# Approximate values from a learned model for possibly hypothetical materials (not first-principles results)

When the Y(0001)/CdF$_2$(110) interface is calculated with ML-r2SCAN+rVV10 with HSE06 band edges, the electron barrier is -0.03 eV.
When the (010) Al$_2$MgGeN$_4$ surface (space group #31) is calculated with an ML model of the study of adsorption in HSE06+D4 (starting from r2SCAN+rVV10's structures), the adsorption energy of S by HSE06+D4 is -0.46 eV.
We ran ML-r²SCAN on ScAlTh (space group #189) and found that its shear modulus is 38.8 GPa.
We ran ML-r²SCAN on ReSrH$_9$ (space group #194) and found that its electronic permittivity is 3.61.
When a neutral missing nitrogen atom in NiSrN (space group #62) (nitrogen-rich environment) is calculated with ML-r²SCAN, the formation energy is 2.60 eV.
When amorphous Zr97Si3 oxide is calculated with ML-r2SCAN with HSE06's shift (remark: a learned potential made the glass; this method failed a lab check), the predicted Tauc gap is 5.07 eV.
When melt-quenched amorphous Zr–Si–O (18.3 at.% Zr, 15 at.% Si and 66.7 at.% O) is calculated with ML-r2SCAN+rVV10 (remark: a learned potential made the glass), the density is 3.97 g/cm³.
When Ge/InAlP (62.5% In), coherently strained to (001)-oriented AlP is calculated with ML-HSE06 with spin–orbit coupling (remark: this method failed a lab check), the electron barrier from the first layer into the second is -0.10 eV.